Estimates, from a fitted model

# ML-estimated Debye temperature [K]; ML-estimated melting point [kelvins]; ML-estimated volume per atom [Å³]
BrTiIr2 | 206 1600 17.36
Ag2HgI3.7Cl0.3 | 81.8 570 35.6
I222 SrAg2SnSe4 | 162 1100 26.6
Rb2Ge0.75Si0.25S3 | 177 940 30.0
Cu3Bi2Rh6S15 | 273 1300 17.87
SrFe2S2 | 294 1600 18.32
TiPd2Al | 256 1700 14.91
ZnGeSb2 | 259 770 28.1
CsTlHfTe3 | 118 1200 37.2
CsLu2BiSe5 | 179 1500 29.4
LuNi2Si2C | 370 1700 13.05
MgSiSb2 | 245 950 29.2
CoMnPt2 | 302 1800 13.91
LuAlAs2 | 263 1800 23.3
Ti3FeKO | 340 1500 16.93
Pd0.93Rh0.07 | 280 1700 14.75